Machine-learning estimates, not calculations

According to ML-r2SCAN+rVV10, TiSi$_{2}$ (010) [Cmcm] deposited on cubic TlCl (110) (remark: this method failed a lab check: work of separation) has a work of separation (WoS) of 1 J/m².